Surrogate-model predictions

We ran ML-predicted HSE06 on one P atom in place of a host Si atom as a nearest neighbour of the Na interstitial in α-quartz SiO2 (remark: shallow levels aren't counted) and found that its transition level for 0/-2 relative to the VBM is 7.5 eV. We ran ML-HSE06 on a nearest-neighbor pair of an oxygen interstitial and a H_i interstitial in zinc-blende GaP (F-43m) (remark: shallow levels aren't counted) and found that its +1/-1 charge-state transition energy above the VBM is 1.4 eV.